Estimates, from a fitted model

For each compound: ML-estimated band gap E_g [electron-volts]; ML-estimated melting point [K]; ML-estimated bulk modulus [GPa]; ML-estimated enthalpy of formation [eV per atom]; ML-estimated thermal conductivity [W/(m K)]
Cs4HgSi0.5Se3.5HO0.5: 2.09, 790, 16.8, -1.08, 0.326
Sc2B(PO4)3: 6.61, 1500, 77, -3.03, 5.1
Nd1.7Y0.3Sn2O7: 4.51, 2100, 190, -2.89, 2.85
Ti2IrPdBi2: 0.56, 1400, 122, -0.52, 3.13
Al0.8In0.2P: 2.41, 1900, 83, -0.69, 17.5
Fe1.08S0.76Se0.24: 0.83, 1400, 55, -0.50, 3.73
Sr2BeN2: 1.87, 1500, 73, -0.91, 3.11
KAg2BiS3: 1.55, 940, 29.6, -0.51, 0.365
As0.8P0.2: 0.36, 810, 35.6, 0.00, 4.69
HoCr0.99V0.01O3: 3.15, 2700, 200, -3.23, 4.24
ZrSe5: 0.69, 950, 26.0, -0.77, 2.14
La2CaMoO6: 1.01, 2100, 128, -3.18, 2.74
Ag2O9PbSi3: 2.80, 1200, 97, -2.09, 2.02
CNF (space group P4/nmm): 8.53, 200, 6.0, -0.35, 4.47
Na4Hf3NbSeS15: 1.92, 1000, 31.7, -1.22, 1.10
CaYGaO4 (space group P212121): 5.16, 2100, 117, -3.21, 3.95
CdBa5ON6H5Br: 2.38, 1000, 42.0, -0.94, 1.44
CsCu3Eu2Se5: 1.10, 1300, 41.6, -1.22, 0.93
MgCu2Te4Ge: 0.98, 980, 49.9, -0.35, 2.47
AlN0.9P0.1: 4.92, 2400, 187, -1.51, 24.1
Zn0.92Mg0.08Se: 2.76, 1600, 63, -0.91, 5.9
CoAg2Sn3Te8: 0.27, 830, 34.6, -0.21, 0.475
SmErS3: 2.22, 1800, 81, -2.34, 1.37
KCuSnO3: 2.24, 1200, 61, -1.57, 2.24